Estimated by a model fitted to DFT

Calculations on the cubic LaPb3(110)/monoclinic Nb2Se3(10-1) interface with ML-predicted r²SCAN+rVV10 yield a W_sep of 1 J/m2.
Calculations on the Os(0001)–Bi2O3(010) interface with ML-predicted r²SCAN+rVV10 (remark: this method failed a lab check: a work of adhesion's change between two substrates) yield a W_sep of 1.1 J/m2.
With ML-predicted r²SCAN+rVV10, we obtain for the tetragonal ZrO2(100)/orthorhombic CaPtO3(110) interface a W_sep of 2.7 J/m2.
With ML-predicted r²SCAN+rVV10, we obtain for the cubic ZnAl2S4(100)/monoclinic HfZrO4(001) [ferroelectric hafnia (100)] interface a W_sep of 0.9 J/m2.